{"formula": "WO₃ (100) surface", "sg": "Ama2", "case": "from the bulk band edges", "xc": "ML-r2SCAN+rVV10", "VBM depth below vacuum [eV]": 8.20}
{"formula": "amorphous Ti47Au37Si16 oxide", "xc": "ML-r2SCAN+rVV10", "remark": "a learned potential made the glass", "density ρ [g cm⁻³]": 5.70}
{"formula": "Sc₃Zn₂", "sg": "P4/mmm", "case": "scandium–zinc anti-site defect pair, charge: 0", "xc": "ML-DFT-r2SCAN", "formation energy of a close antisite pair [eV]": 1.53}
{"formula": "In₀.₃₇₅Ga₀.₆₂₅As₀.₈₁₂₅Sb₀.₁₈₇₅/Hg₀.₂₅Zn₀.₆₂₅Mg₀.₁₂₅S₀.₅Se₀.₅ heterojunction on a (110) GaAs substrate", "xc": "ML-HSE06 + SOC", "remark": "this method failed a lab check", "valence band lineup (In₀.₃₇₅Ga₀.₆₂₅As₀.₈₁₂₅Sb₀.₁₈₇₅ measured from Hg₀.₂₅Zn₀.₆₂₅Mg₀.₁₂₅S₀.₅Se₀.₅) [eV]": 1.47}